Estimates, from a fitted model

Each compound, then its ML-estimated compression modulus [GPa]
GdClMoO₄: 62
rubidium calcium trichloride (RbCaCl₃): 24
NdSeCl: 65
Zr₀.₅₁Cr₂.₄₉: 170
Pd0.97Pt0.03: 200
Al₀.₅₇Fe₀.₄₃O₂H: 140
triclinic NbTiBiS₆ [P1]: 43
orthorhombic EuAlS₃ [Pnma]: 67
Ni₅B₂.₆₄P₀.₃₆: 220
AlV4I8: 20
Fe₁.₇Cu₀.₃SiS₄: 66
dibarium germanate (Ba₂GeO₄): 74
monoclinic Mo₄Cr₂S₁₁ [P2₁/c]: 62
cubic Zr₀.₀₃Ti₀.₉₇O₀.₉₁ [Fm3̄m]: 200
FeAlRuIr: 250
PbLa₂Cs₂O₆: 67
CoKO₃: 34
Ta₀.₈₂₈V₀.₀₉₂As: 170
Al₂C: 140
Co₆Si: 200
FeSiRu: 210
Ge₀.₈₅Si₀.₁₅: 78
Ni₄Na₁₀O₉: 54
AgMnSb: 53
Zn0.96Ca0.04S: 74
NaRu₄Sb₁₂: 100
cubic LaSi₃ [Pm3̄m]: 78
ZrClO: 41
Ca₃Al₂Ti₃O₁₂: 160
CaMn0.45Ta2.55: 110
Li3LuSe3: 42
DyCO3F: 110